Surrogate-model predictions

A vacancy on the Se sublattice adjacent to a vanadium interstitial defect in 2H-tungsten(IV) selenide was studied in estimated HSE06, where its E_b (positive = bound) for Fermi energy at mid-gap equals 1.51 eV.
Substitutional Ti on the Ga sublattice next to a Ti atom occupying a Ga site in β-Ga2O3 was studied in estimated HSE06, where its binding energy (positive if they attract) (Ti_Ga(+1) + Ti_Ga(+1) → Ti_Ga–Ti_Ga(+2)) equals -0.31 eV.
Within ML-predicted HSE06, the nearest-neighbour configuration of a single O vacancy and the Ta-on-Ge substitution in hexagonal GeO2 is found to have a neutral binding energy of 0.34 eV.
Within surrogate HSE06, one Zr atom in place of a host Si atom directly beside a single Li atom replacing Si in α-quartz SiO2 is found to have a binding energy (positive if they attract) (Li_Si(-1) + Zr_Si(0) → Li_Si–Zr_Si(-1)) of 1.76 eV.
A Ga atom occupying a Zn site paired with Na substituting for In in InGaZnO4 in P2/m (an ordered alloy) was studied in ML-predicted HSE06, where its energy released by the reaction Ga_Zn(+1) + Na_In(0) → Ga_Zn–Na_In(+1) equals 0.1 eV.
Within ML-estimated HSE06, Lu on Hf's site next to interstitial C in monoclinic HfO2 in P21/c is found to have a binding energy evaluated at the host's own trapped hole's level of 0.7 eV.
As at a Ga site paired with interstitial Li in zinc-blende GaAs was studied in surrogate HSE06, where its E_B (neutral) equals 0.32 eV.
A substitutional vanadium impurity at the Si site next to a substitutional Hf impurity at the C site in 4H-silicon carbide was studied in estimated HSE, where its pairing energy ((Hf_C-vanadium_Si)⁺³ from Hf_C⁺² + vanadium_Si⁺¹, positive = bound) equals 0.7 eV.
Within ML-predicted HSE06, a Na_i interstitial beside beryllium substituting for gallium in wurtzite GaN in P63mc is found to have a pair binding energy for a Fermi level at mid-gap of 0.85 eV.
Substitutional Ti on the Al sublattice beside Mn at an Al site in wurtzite AlN was studied in ML-HSE06, where its equilibrium binding energy at the valence band's top equals -1.13 eV.
Within ML-HSE06, Bi substituting for Ge directly beside the Ge monovacancy in diamond-cubic Ge is found to have a binding energy (positive if they attract) (Fermi level at the conduction band's bottom) of 1.75 eV.
The F_O-Nb_Al complex in theta-Al2O3 was studied in estimated HSE06, where its pair binding energy at total charge +2 equals -0.51 eV.
A complex of vanadium at an interstitial site and Pt on a lattice site in diamond cubic Si in Fd-3m was studied in estimated HSE06, where its binding energy E_b (Pt_Si⁰ + vanadium_i⁺ → (Pt_Si–vanadium_i)⁺, positive if bound) equals 1.24 eV.
Within ML-HSE06, C in place of one O atom paired with a Mo_La substitution in hexagonal La2O3 in P-3m1 is found to have a binding energy (positive if they attract) (C_O(-1) + Mo_La(+1) → C_O–Mo_La(0)) of 1.72 eV.
The S-on-O substitution next to Ga at a site normally held by Si in hafnon, HfSiO4 was studied in ML-estimated HSE06, where its binding energy with pair and constituents neutral equals 1.83 eV.
Within ML-HSE06, the first-neighbour pair formed by the K interstitial and the Mg-on-C substitution in diamond (C) is found to have a neutral binding energy of 5.95 eV.
Within estimated HSE06, interstitial F next to interstitial N in CaF2 in Fm-3m is found to have a binding energy (positive if they attract) (F_i(-1) + N_i(-1) → F_i–N_i(-2)) of -0.33 eV.
Within surrogate HSE06, Ba on the Si site paired with the N vacancy in β-Si3N4 is found to have a defect-pair binding energy for Ba_Si(-2) + v_N(0) → Ba_Si–v_N(-2) of 3.17 eV.
Within ML-estimated HSE06, the nearest-neighbour pair of Cl at an interstitial site and Se substituting for O in rock-salt MgO is found to have a binding energy of the pair in charge state +2 of 0.29 eV.
Ta on Al's site next to Zn on La's site in rhombohedral LaAlO3 was studied in surrogate HSE06, where its fixed-charge binding energy for Ta_Al(+1) + Zn_La(-1) → Ta_Al–Zn_La(0) equals 0.64 eV.
The Mo_Ga-W_Ga pair in cubic GaSb was studied in ML-HSE06, where its binding energy (positive if they attract) (Fermi level at mid-gap) equals 0.2 eV.
Within estimated HSE06, the As_Te-V_Te pair in ZnTe in F-43m is found to have a pair binding energy at total charge -1 of 0.25 eV.
Within surrogate HSE06, Ge on Sn's site next to Mg on Sn's site in rutile SnO2 is found to have a charge-conserving binding energy for Ge_Sn(0) + Mg_Sn(0) → Ge_Sn–Mg_Sn(0) of 0.45 eV.
Substitutional Al on the Ga site in the first coordination shell of the Zn-on-In substitution in CuAu-I ordered InGaAs2 in P-4m2 (an ordered alloy) was studied in estimated HSE06, where its energy lowering upon pairing, Al_Ga(0) + Zn_In(-1) → Al_Ga–Zn_In(-1) equals -0.02 eV.